ML-PBEsol predicts that BaPdSc2O6 (barium palladium scandium oxide) (#14) has a bulk modulus B of 125 GPa.

ML-HSE06 gives Se on Bi's site in Bi2Se2S (P63mc) (remark: further charges may be stable) a (1+/0) level relative to the valence band maximum of 0.68 eV.

ML-r²SCAN with HSE06's shift predicts that amorphous Ge51Sb18S31 (remark: a learned potential made the glass; this method failed a lab check) has a predicted Eg (Tauc) of 0.44 eV.

ML-r²SCAN+rVV10 gives PaO2(OH)·3H2O (#2) an effective mass (holes) of 4.9 mₑ.

ML-r²SCAN+rVV10 predicts that Y5BiSb4 (yttrium bismuth antimonide) (#166) has a bulk modulus B of 64 GPa.

ML-r2SCAN predicts that the (100) surface of AgBiCr4O14 (silver bismuth chromium oxide) (#79) has an E_surf of 0.24 J/m².

ML-r²SCAN+rVV10 with HSE06 band edges gives P6322 BaAl2O4(0001) on F-43m GaSb(111)A a valence band offset (BaAl2O4 relative to GaSb) of -3.98 eV.

ML-HSE06 predicts that the (101) surface of Fe2(HPO3)F2 (#62) (from the bulk band edges) has an E_vac − E_VBM of 5.97 eV.

ML-HSE06 on a learned potential's paths predicts that vacancy-mediated Cu self-diffusion in KCuSi2Ir2CS6 (#164) (ion charge: 2, path: the easiest) has a diffusion barrier of 1.09 eV.

ML-r²SCAN with HSE06's shift gives a-As–Te–Se (40 at.% As, 9 at.% Te and 51 at.% Se) (remark: a learned potential made the glass; this method failed a lab check) a predicted Eg (Tauc) of 1.34 eV.

ML-r2SCAN gives the (11-20) surface of Co3Ta (P63/mmc) an E_surf of 2.67 J/m².

an ML model of a dielectric-dependent hybrid+SOC predicts that the interface of NaSbO3 with PbHf0.75Ti0.25O3, strained to LSAT (001) (remark: this method failed a lab check) has a conduction band offset (PbHf0.75Ti0.25O3 relative to NaSbO3) of 1.32 eV.